Machine-learning estimates, not calculations

Compound; System; Method; Result
alpha-quartz SiO2; vanadium in an interstitial position complexed with an arsenic substitutional on silicon; surrogate HSE06; binding energy for (As(Si)–vanadium(i))⁺³ formed from As(Si)⁺¹ + vanadium(i)⁺² (energy cost of separating the pair) -1.8 eV
wurtzite GaN; Ge on Ga's site next to interstitial O; ML-predicted HSE06; binding energy for all-neutral constituents 0.59 eV